A fitted model's guesses for possibly hypothetical materials

With ML-DFT-r2SCAN, we obtain for Au3Zn (Fm-3m) a localised surface plasmon Q factor (−ε_1/ε_2) for 633 nm light of 4.79.
Calculations on Y12Mg6ZrFe8W6 (P63/mmc) with ML-DFT-r2SCAN yield a localised surface plasmon Q factor (−ε_1/ε_2) for 633 nm light of 0.10.
With ML-DFT-r2SCAN, we obtain for NiPd6PtWAu (Immm) a localised surface plasmon Q factor (−ε_1/ε_2) for 633 nm light of 0.29.
With ML-DFT-r2SCAN, we obtain for ZnSc2Nb (C2/m) a localised surface plasmon Q factor (−ε_1/ε_2) for 633 nm light of 0.11.
With ML-DFT-r2SCAN, we obtain for EuAs3Sn2 (P-62m) a localised surface plasmon Q factor (−ε_1/ε_2) for 633 nm light of 0.01.
With ML-DFT-r2SCAN, we obtain for Ge3Pd12Pt2Pb4 (R-3m) a localised surface plasmon Q factor (−ε_1/ε_2) for 633 nm light of 0.27.
With ML-DFT-r2SCAN, we obtain for Y2NbSi2 (P4/mbm) a localised surface plasmon Q factor (−ε_1/ε_2) for 633 nm light of 0.01.
Calculations on BaAl3La2 (P6/mmm) with ML-DFT-r2SCAN yield a localised surface plasmon Q factor (−ε_1/ε_2) for 633 nm light of 0.11.